Values estimated by a neural network for real and hypothetical materials:

monoclinic AgAlSe2O8 in C2/m by ML-hybrid DFT (HSE06) -> electronic contribution to the dielectric constant 2.90
tetragonal ZnOsTa4Si2 in I4/mcm by ML-DFT (PBEsol) -> estimated E_g 0.00 eV